Surrogate-model predictions for possibly hypothetical materials:

[ML-DFT-r2SCAN] Sc₃Mn₃Be₂Ge₄C₂ in P3m1, no. 156: bulk modulus = 109 GPa
[ML-r2SCAN+U+rVV10] InSnVF₆ in P1, no. 1: bulk modulus = 27 GPa
[ML-r2SCAN+rVV10] Rb₂NpO₂Cl₄ in P2₁, no. 4: bulk modulus = 17 GPa
[ML-DFT-r2SCAN] La₃Ni₅PdSe₆S₇ in R3, no. 146: bulk modulus = 76 GPa
[ML-DFT-r2SCAN] Ta6AlCu2Ir in I-4: bulk modulus = 215 GPa
[ML-DFT-r2SCAN] YCuNiS₄ in P2/m, no. 10: bulk modulus = 73 GPa
[ML-DFT-r2SCAN] BiAlSbSe₆ in P-31c, no. 163: bulk modulus = 32 GPa
[ML-r2SCAN+U] Tl₂Ti₅O₁₀ in P-1, no. 2: bulk modulus = 63 GPa
[ML-DFT-r2SCAN] ordered Mg₀.₂₅Zn₀.₇₅In₀.₇₅Ga₀.₂₅Ag₃ in C2/m, no. 12: bulk modulus = 87 GPa
[ML-r2SCAN+rVV10] Si₁₂H₁₆CdCs₂N₁₂O₁₆ in C2/m, no. 12: bulk modulus = 41 GPa
[ML-DFT-r2SCAN] Ba₆PtZn₂ in P2, no. 3: bulk modulus = 14 GPa
[ML-DFT-r2SCAN] Zr₆Ir₇Co₁₆ in Fm-3m, no. 225: bulk modulus = 205 GPa
[ML-DFT-r2SCAN] FeCo₂In₈ in Immm, no. 71: bulk modulus = 71 GPa
[ML-r2SCAN+U] Ba₃Ti₂O₆(O₂) in C2/m, no. 12: bulk modulus = 75 GPa
[ML-r2SCAN+U] ZnFeOsO₄ in Imma, no. 74: bulk modulus = 182 GPa
[ML-DFT-r2SCAN] Y₂Mg₂O₅ in R32, no. 155: bulk modulus = 136 GPa